Neural-network predictions for materials that may not exist (not first-principles results).

compound & symmetry & functional & estimated bandgap [eV] \\
\hline
TiVIrAl & F$\bar{4}$3m, no. 216 & ML-HSE06 & 0.95 \\
GaV2Se4 & Imm2 & ML-HSE06 & 0.62 \\
Cu2Ti3O6(O2) & C2/m & ML-HSE06 & 3.41 \\
Y$_3$ScCu$_2$As$_6$ & Pmma, no. 51 & ML-HSE06 & 0.00 \\
SbNiF$_6$ & P312, no. 149 & ML-HSE06 & 1.32 \\
K$_2$Hf$_2$Se$_5$ & Cmc2$_1$, no. 36 & an ML model of an optimally tuned hybrid with spin-orbit coupling & 2.06 \\
ScGeSi & Pnma, no. 62 & ML-HSE06 & 0.00 \\
TiIrO$_4$ & I4$_1$md, no. 109 & ML-HSE06 & 0.57 \\
Rb$_3$BS$_3$ & R$\bar{3}$c, no. 167 & ML-HSE06 & 3.56 \\
RbAlIn$_9$As$_3$P$_7$ & P$\bar{1}$, no. 2 & ML-G0W0 with spin-orbit coupling & 0.66 \\
Ac$_3$Pa$_2$N$_5$S$_2$ & I4/mmm, no. 139 & ML-HSE06 & 1.94 \\
CuCdF & C2, no. 5 & ML-HSE06 & 0.00 \\
Fr$_2$RuTe$_3$O$_{12}$ & R$\bar{3}$m, no. 166 & ML-HSE06 & 2.13 \\
K$_2$LuNpO$_4$ & P2/m, no. 10 & ML-HSE06 & 1.86 \\
Na$_2$SbAsSe$_4$ & P6$_3$/mmc, no. 194 & ML-HSE06 & 1.08 \\
SrLaCuSe$_3$ & Pnma, no. 62 & ML-HSE06 & 1.90 \\
Mg3Hf3In3B8 & R3m & ML-HSE06 & 0.00 \\
H$_{12}$C$_{13}$N$_5$F$_3$ & P1, no. 1 & ML-HSE06 & 4.47 \\
SrCa3O4 & Pm-3m & ML-HSE06 & 5.01 \\
Li$_2$ThTe$_3$ & C2/m, no. 12 & ML-HSEsol & 1.86 \\
LaLu$_2$GaSe$_2$O$_3$ & P2$_1$/m, no. 11 & ML-GW (G₀W₀@r2SCAN) & 2.48 \\
ZnBeS2 & Pna21 & ML-DD-RSH-CAM with spin-orbit coupling & 5.19 \\
Na$_3$TiP$_3$O$_9$Ta & P1, no. 1 & ML-HSE06 & 2.01 \\
K3NiH4Br & P4/nmm & ML-HSE06 & 3.52 \\